Estimates, from a fitted model

Columns: ML-estimated optical refractive index; ML-estimated total thermal conductivity [W/(m K)]
Al$_{0.6}$La$_{0.4}$Sb = 3.92, 3.33
scandium orthotantalate = 2.16, 5.1
HfNF (P2$_{1}$/c, monoclinic) = 2.28, 6.7
BaLu6B6Ru3O24F2 = 1.95, 2.73
K2Hg2TiBr8 = 1.94, 0.310
CaH$_{2}$CoClO$_{3}$ = 1.73, 2.84
Sr$_{8}$Mn$_{3}$I$_{18}$O$_{20}$ = 2.14, 0.95
Rb$_{2}$Mn$_{2}$Se$_{3}$O$_{12}$ = 1.69, 1.52
NdTi2BO6 = 2.11, 2.74
BaCdTe$_{2}$O$_{8}$ = 1.88, 2.27
Ca$_{0.405}$Sr$_{0.336}$Ba$_{0.259}$F$_{1.9}$Cl$_{0.1}$ = 1.48, 1.64
Si$_{2}$H$_{12}$C$_{4}$Cl$_{2}$O = 1.55, 2.13
Pr$_{2}$Ni$_{2}$Se$_{2}$O$_{3}$ = 2.79, 2.73
Er$_{3}$Ag$_{5}$F$_{14}$ = 1.60, 1.01
Rb$_{2}$BiVWO$_{8}$ = 1.92, 0.94
Ir$_{0.32}$Sn$_{0.68}$O$_{2}$ (P4$_{2}$/mnm, tetragonal) = 2.08, 20.9
Na$_{3}$Rh$_{0.96}$Er$_{0.04}$Cl$_{6}$ = 1.71, 0.99
KTa$_{0.3}$Nb$_{0.7}$O$_{3}$ = 2.23, 4.32
thallium(I) orthophosphate = 2.07, 1.18
H3NaS2O8 = 1.47, 1.40
Li2Tl3GaAgF9 = 1.70, 0.67
Ba$_{0.2}$Sr$_{0.8}$O = 1.88, 2.80
copper(II) dichromate = 2.04, 2.57
CrSeO$_{6}$ = 1.93, 3.22